Machine-learning estimates, not calculations

estimated HSE06 run on 2H-AlN, complex of a sulfur atom occupying a nitrogen site and yttrium on the aluminum site finished: binding energy when E_F lies at the valence band's top = -0.2 eV
ML-predicted HSE06 run on hexagonal La2O3, Fe_La-Sr_La pair finished: binding energy of the pair in charge state +1 = 0.54 eV
ML-estimated HSE06 run on SiC in F-43m, Bi_C + V_C complex in charge state 0, 3C finished: migration barrier = 5.82 eV
ML-HSE06 run on alpha-GaN, Re-on-Ga substitution and substitutional Al on the Ga site side by side finished: binding energy of the +1 complex = 0.01 eV
surrogate HSE06 run on alpha-quartz SiO2, nearest-neighbor pair of Zr on the Si site and Nb in place of one Si atom finished: binding energy with pair and constituents neutral = 0.25 eV
ML-HSE06 run on HfO2 in Pca21, Lu on the Hf site paired with a N atom occupying an O site finished: energy released by the reaction Lu_Hf(-1) + N_O(-1) → Lu_Hf–N_O(-2) = -0.39 eV
ML-HSE06 run on monoclinic ZrO2 in P21/c, indium on the zirconium site beside a Hf_Zr substitution (remark: shallow levels aren't counted) finished: +1/0 level relative to the VBM = 0.41 eV
ML-predicted HSE06 run on rutile SnO2 in P42/mnm, C on O's site next to interstitial H finished: neutral-state association energy = 1.89 eV